A fitted model's guesses for real and hypothetical materials

C9H8OS (P212121) / ML-r2SCAN / clamped-ion permittivity ε_∞ computed with the r2SCAN functional: 3.1
Ir₈Sn(103) slab (I4/mmm) / ML-r2SCAN / vacuum work function: 5.0 eV
NpTh₂K₃N₆(021) slab (C2/m) / ML-r2SCAN / surface energy σ: 0.7 J/m2
In₃Pt₁₂V (P-62m) / ML-r2SCAN / resistivity ρ at 300 K: 41 μΩ cm